Approximate values from a learned model (not first-principles results):

ML-r2SCAN run on Au3Al9O2 in P-3m1, no. 164 finished: width of hyperbolic range = 0.00 eV
ML-r2SCAN run on MgIr2Sn in Cmcm finished: elastic constant (C66) = 59 GPa
ML-r2SCAN+rVV10 run on Sr (111) coating on Ni2B (101) (remark: this method failed a lab check) finished: work of adhesion (at most twice the metal's surface energy) = 0.9 J/m²
ML-r2SCAN run on NbIrLi2O6 in Pc, no. 7 finished: lead of parallel spins over the best other order = -16 meV per magnetic atom
ML-r2SCAN+rVV10 and r2SCAN run on AgNd4Li3S8 in R-3m, no. 166 finished: electron polaron binding = 72 meV
ML-r2SCAN run on SnRh4Mn2Sb in R-3m, no. 166 finished: universal anisotropy index = 1.0
ML-r2SCAN run on ZrZn2Co4Ir2 in R3m finished: rms Fermi velocity = 3.3 ×10⁵ m/s
ML-r2SCAN run on Au4CuPd in R-3m, no. 166 finished: daylight through a 10 nm film = 34 %
ML-r2SCAN with HSE06's shift run on amorphous Si94Cu4Ti2 oxide (remark: a learned potential made the glass; this method failed a lab check) finished: refractive index at 633 nm = 1.48
ML-r2SCAN run on Mn17Y2Se3 in C2/m, no. 12 finished: Poisson ratio = 0.19
ML-r2SCAN shifted to the HSE06 gap run on CaKCl3F18 in P3, no. 143 finished: refractive index at 589 nm (across c) = 1.7
ML-r2SCAN run on Ir3Fe2Mn in P-3m1, no. 164 finished: lead of parallel spins over the best other order = -86 meV per magnetic atom
ML-r2SCAN run on Ir4Zn3Co in Im-3m, no. 229 finished: cohesive energy = 4.8 eV/atom
ML-r2SCAN+U run on VBaAs2O8 in P21/c, no. 14 finished: hydrostatic bulk modulus = 45 GPa
ML-r2SCAN run on MgCu2Se2 in R-3m, no. 166, at 300 K finished: median lifetime (heat carriers) = 3.2 ps
ML-r2SCAN run on Au6Zn2Mg5Sr in Immm, no. 71 finished: absorption of a small sphere in water (700 to 1350 nm) = 2.6 μm²/μm³